ML-r2SCAN gives a (111) slab of intermetallic ErPt₇ [Fm-3m] a work function of 4.99 eV.